Surrogate-model predictions

Q: What does ML-r2SCAN+rVV10 give for the CoAl (110) [Pm-3m]/Au (111) [Fm-3m] interface?
A: The ideal work of separation is 3.06 J m-2.

Q: What does ML-r2SCAN+rVV10 give for the MgAl2C2 (10-11) [P-3m1]/RbCl (100) [Fm-3m] interface?
A: The ideal work of separation is 0.34 J m-2.

Q: What does ML-r2SCAN+rVV10 give for the VB (010) [Cmcm]/Cu3Au (110) [Pm-3m] interface?
A: The ideal work of separation is 3.89 J m-2.

Q: What does ML-r2SCAN+rVV10 give for the LaRh (111) [Cmcm]/NaTmS2 (10-14) [R-3m] interface (remark: this method failed a lab check: work of separation)?
A: The ideal work of separation is 1.22 J m-2.

Task: estimate the ML-r2SCAN+rVV10 result for Fm-3m ZrC(100) on C2/c BiO2(11-1) (remark: this method failed a lab check: work of separation).
Answer: ideal work of separation 3.15 J m-2

Q: What does ML-r2SCAN+rVV10 give for P63/mmc Ti3SiC2(0001) on Pm-3m CoAl(111)?
A: The ideal work of separation is 5.04 J m-2.

Task: estimate the ML-r2SCAN+rVV10 result for P63/mmc Ti3AlC2(0001) on P63/mcm Zr5Al3C(0001).
Answer: ideal work of separation 3.66 J m-2

Q: What does ML-r2SCAN+rVV10 give for I41/amd Sn(100) on Fd-3m Co3O4(111) (remark: this method failed a lab check: work of separation)?
A: The ideal work of separation is 2.14 J m-2.

Task: estimate the ML-r2SCAN+rVV10 result for the Al (100) [Fm-3m]/Hf3Si2 (110) [P4/mbm] interface.
Answer: ideal work of separation 3.54 J m-2

Task: estimate the ML-r2SCAN+rVV10 result for Pm-3m YPt3(100) on I-42m Ag2BaGeS4(110) (remark: this method failed a lab check: work of separation).
Answer: ideal work of separation 1.77 J m-2

Q: What does ML-r2SCAN+rVV10 give for Ce(111) on ZrSiO4(101) (zircon structure) (remark: this method failed a lab check: a work of adhesion's change between two substrates)?
A: The ideal work of separation is 2.06 J m-2.

Task: estimate the ML-r2SCAN+rVV10 result for the Ir (110) [Fm-3m]/ZrTe3 (001) [P2_1/m] interface.
Answer: ideal work of separation 2.13 J m-2